Na$_2$O(111) covered by Pt(001)
functional: ML-r²SCAN+rVV10
remark: this method failed a lab check
work of separation W$_{sep}$: 0.92 J m-2

Al3Sc(111) on MgTiO3(10−14) (ilmenite structure)
functional: ML-r²SCAN+rVV10
remark: this method failed a lab check
work of separation W$_{sep}$: 1.14 J m-2

MoC(10$\bar{1}$0) covered by AgMg(110)
functional: ML-r²SCAN+rVV10
remark: this method failed a lab check
work of separation W$_{sep}$: 2.68 J m-2

Sn-terminated Ti$_2$SnC(0001) covered by Ru(0001)
functional: ML-r²SCAN+rVV10
remark: this method failed a lab check
work of separation W$_{sep}$: 3.60 J m-2

Sb(0001) on B-ended Mo2B(001) (CuAl2 structure)
functional: ML-r²SCAN+rVV10
remark: this method failed a lab check
work of separation W$_{sep}$: 1.21 J m-2

YTaO$_4$($\bar{1}$11) covered by Rh(001)
functional: ML-r²SCAN+rVV10
remark: this method failed a lab check
work of separation W$_{sep}$: 1.39 J m-2

PtSi(011) covered by Zn(0001)
functional: ML-r²SCAN+rVV10
remark: this method failed a lab check
work of separation W$_{sep}$: 1.61 J m-2

TiN(001) covered by Al(001)
functional: ML-r²SCAN+rVV10
remark: this method failed a lab check
work of separation W$_{sep}$: 1.39 J m-2